Surrogate-model predictions

A pair made of Zr on the Hf site and Co in an interstitial position in monoclinic hafnium oxide [P21/c] was studied in surrogate hybrid DFT (HSE06), where its binding energy of the complex (Fermi energy at the conduction band edge, > 0 is attractive) equals 0.15 eV.
Within ML-hybrid DFT (HSE06), a pair made of an Al substitutional and Cl in an interstitial position in Si (silicon) is found to have a binding energy of the complex (Al_Si (q = -1) + Cl_i (q = +1) ⇌ (Al_Si–Cl_i) (q = 0), > 0 is attractive) of 1 eV.